Estimated by a model fitted to DFT

crystal & method & remark & work per unit area to separate the interface into two free surfaces [J/m^2] \\
\hline
film of ScRh3 (111) on YIr2 (111) & estimated r2SCAN+rVV10 & - & 4.41 \\
Pm-3m LaMg(110) on Pnma SrRuO3(010) & estimated r2SCAN+rVV10 & - & 4.1 \\
C2/c YNbO4(22-1) on Pmn21 Ag3AsS4(010) & estimated r2SCAN+rVV10 & - & 0.72 \\
film of Cu3TaSe4 (100) on NdN (100) & estimated r2SCAN+rVV10 & - & 1.15 \\
film of Ru (10-11) on V (110) & estimated r2SCAN+rVV10 & - & 6.11 \\
film of CaGeN2 (100) on MgI2 (0001) & estimated r2SCAN+rVV10 & - & 0.31 \\
film of Co2MnSi (111) on RbF (100) & estimated r2SCAN+rVV10 & this method failed a lab check: work of separation & 0.48 \\
Fm-3m LuS(100) on Pm-3m BaMoO3(100) & estimated r2SCAN+rVV10 & - & 2.09 \\